Within ML-DFT-r2SCAN, Tl₂HgS₂ in Cc, No. 9 is found to have an atomization energy per atom of 2.4 eV atom⁻¹.
LaPO4 in P21 was studied in ML-DFT-r2SCAN, where its atomization energy per atom equals 6.4 eV atom⁻¹.
Al₂CdSiAs₄ in Ima2, No. 46 was studied in ML-DFT-r2SCAN, where its atomization energy per atom equals 3.4 eV atom⁻¹.
Rh₁₇MgLa₂₇ in P1, No. 1 was studied in ML-DFT-r2SCAN, where its atomization energy per atom equals 5.1 eV atom⁻¹.
Within ML-r2SCAN+rVV10, C₄H₇LiN₂O₃ in P1̄, No. 2 is found to have an atomization energy per atom of 4.6 eV atom⁻¹.
Ni2AlO4 in Fd-3m was studied in ML-DFT-r2SCAN, where its atomization energy per atom equals 5.3 eV atom⁻¹.
Within ML-DFT-r2SCAN, SnInP₁₄ in Pnma, No. 62 is found to have an atomization energy per atom of 3.3 eV atom⁻¹.
Within ML-r2SCAN+rVV10, Bi₂Mg₂Ca₂Ba₄SbP₃ in C2, No. 5 is found to have an atomization energy per atom of 3.7 eV atom⁻¹.
Within ML-DFT-r2SCAN, CuThSr₂Cs₄N₆O₁₆ in Fmmm, No. 69 is found to have an atomization energy per atom of 4.6 eV atom⁻¹.
Pt₂Fe₈V in R3̄m, No. 166 was studied in ML-DFT-r2SCAN, where its atomization energy per atom equals 5.0 eV atom⁻¹.
Within ML-r2SCAN+rVV10, TiCdLi₂Se₄ in Cmcm, No. 63 is found to have an atomization energy per atom of 3.7 eV atom⁻¹.
Rh₃Pa₃Sb₄ in Imm2, No. 44 was studied in ML-DFT-r2SCAN, where its atomization energy per atom equals 5.4 eV atom⁻¹.